Rough figures, taken from calculations and perturbed at random

[approximate HSE06] low quartz (SiO2), first-neighbour pair formed by the K_i defect and the C-on-O substitution: binding energy, neutral complex from neutral partners = 3.85 eV
[approximate HSE06] monoclinic HfO2, nearest-neighbour configuration of one Nb atom in place of a host Hf atom and the O monovacancy: binding energy of the neutral pair = 0.64 eV